ML-r2SCAN gives Mg3NbIr4 (P4/mmm) a lowest plasmon energy of 17.7 eV. ML-r2SCAN predicts that Mg3ZnAl12 (P4/mmm) has a lowest plasmon energy of 14.9 eV. ML-r2SCAN gives La6GaSb2Se3 (C2/m) a lowest plasmon energy of 11.8 eV. ML-r2SCAN predicts that La4V3 (P6/mmm) has a lowest plasmon energy of 10.1 eV. ML-r2SCAN predicts that TiCuPd (P63/mmc) has a lowest plasmon energy of 11.1 eV. ML-r2SCAN predicts that Pd2WO9 (P4/mmm) has a lowest plasmon energy of 3.3 eV. ML-r2SCAN gives CuAl3 (Pnma) a lowest plasmon energy of 16.5 eV. ML-r2SCAN predicts that SrMgAl4 (P6/mmm) has a lowest plasmon energy of 12.7 eV. ML-r2SCAN predicts that Nb2WV9 (P4/mmm) has a lowest plasmon energy of 10.7 eV. ML-r2SCAN predicts that Sc3Ga6Ni2B4 (Cmmm) has a lowest plasmon energy of 16.8 eV. ML-r2SCAN predicts that Mg3Au2Al (Ibam) has a lowest plasmon energy of 10.4 eV. ML-r2SCAN gives TiZn2Ag2 (Pmmn) a lowest plasmon energy of 11.6 eV.